Estimated by a model fitted to DFT

Diffusion of the Sr_N-V_N complex in titanium(III) nitride was studied in surrogate r²SCAN, where its migration barrier equals 3.74 eV.